Estimated by a model fitted to DFT

We ran ML-estimated r2SCAN on Mo in interstitial configuration [+1] in GaN (P63mc) (wurtzite) and found that its kinetic barrier to long-range diffusion is 1.3 eV.

We ran ML-predicted HSE06 on the Si_C-Zn_C complex in 4H-SiC and found that its binding energy with the Fermi level at the conduction band's bottom is -0.13 eV.

When the Cr interstitial immediately neighbouring C substituting for Al in α-Al2O3 is calculated with estimated HSE06, the binding energy (positive if they attract) (C_Al(-3) + Cr_i(-1) → C_Al–Cr_i(-4)) is 3.67 eV.

When the Be_Hf-P_Hf complex in polar orthorhombic HfO2 is calculated with estimated HSE06, the neutral complex dissociation energy is 4.09 eV.

We ran surrogate HSE06 on a complex of a single Cu interstitial and a single Hf atom replacing Ga at nearest-neighbour separation in monoclinic Ga2O3 and found that its Fermi-level-dependent binding energy at the host's own trapped hole's level is -0.78 eV.

When the O vacancy and As substituting for O on neighbouring sites in α-quartz SiO2 is calculated with ML-HSE06, the binding energy (positive if they attract) (As_O(+1) + v_O(+2) → As_O–v_O(+3)) is -0.38 eV.

When the Cd_Si substitutional defect and the O interstitial on neighbouring sites in beta-Si3N4 is calculated with ML-HSE06 (remark: shallow levels aren't counted), the (0/-1) level measured from the valence band maximum is 0.98 eV.